Surrogate-model predictions

[ML-predicted r2SCAN+rVV10] Sn(100) in contact with Li2O(110) (remark: this method failed a lab check: a work of adhesion's change between two substrates): interfacial cleavage energy = 0.68 J m⁻²
[ML-predicted r2SCAN+rVV10] Pm-3m LaSn3(100) on Pm-3n Nb3Au(100): work of separation (WoS) = 2.96 J m⁻²
[ML-predicted r2SCAN+rVV10] cubic SrHg(110) deposited on tetragonal Pb2ZrTiO6(100) [perovskite (110)] (remark: this method failed a lab check: work of separation): work of separation (WoS) = 1.89 J m⁻²
[ML-predicted r2SCAN+rVV10] orthorhombic TaNi3(100) deposited on cubic BN(111)B (remark: this method failed a lab check: work of separation): work of separation (WoS) = 3.48 J m⁻²
[ML-predicted r2SCAN+rVV10] cubic PtAs2(110) deposited on cubic Xe(110): work of separation (WoS) = 0.25 J m⁻²
[ML-predicted r2SCAN+rVV10] cubic Li(100) deposited on trigonal ZrTe2(0001): work of separation (WoS) = 1.52 J m⁻²
[ML-predicted r2SCAN+rVV10] tetragonal In(101) deposited on cubic RhSi(111): work of separation (WoS) = 2.53 J m⁻²
[ML-predicted r2SCAN+rVV10] tetragonal BaO2(001) deposited on tetragonal CaZnF4(001): work of separation (WoS) = 0.74 J m⁻²
[ML-predicted r2SCAN+rVV10] Cr(110) in contact with B-terminated Ta2B(001) (remark: this method has passed no lab check, and failed one on pairs that react): interfacial cleavage energy = 4.75 J m⁻²
[ML-predicted r2SCAN+rVV10] cubic Cu(111) deposited on rhombohedral TeO3(10-11) (remark: this method failed a lab check: work of separation): work of separation (WoS) = 2.99 J m⁻²
[ML-predicted r2SCAN+rVV10] cubic MgAg(100) deposited on cubic PtSn2(110): work of separation (WoS) = 1.62 J m⁻²
[ML-predicted r2SCAN+rVV10] rhombohedral MoS2(0001) deposited on orthorhombic SrSnO3(001): work of separation (WoS) = 0.42 J m⁻²
[ML-predicted r2SCAN+rVV10] trigonal Ta2N(11-2-1) deposited on tetragonal InPS4(100) (remark: this method failed a lab check: work of separation): work of separation (WoS) = 2.1 J m⁻²
[ML-predicted r2SCAN+rVV10] cubic NiSi2(111) deposited on cubic TlBr(100) (remark: this method failed a lab check: work of separation): work of separation (WoS) = 0.37 J m⁻²
[ML-predicted r2SCAN+rVV10] tetragonal TaAs(103) deposited on orthorhombic SrCaGe(001) (remark: this method failed a lab check: work of separation): work of separation (WoS) = 1.52 J m⁻²
[ML-predicted r2SCAN+rVV10] P4132 Ta3Al2C(100) on I4/mcm Ba3SiO5(001) (remark: this method failed a lab check: work of separation): work of separation (WoS) = 1.91 J m⁻²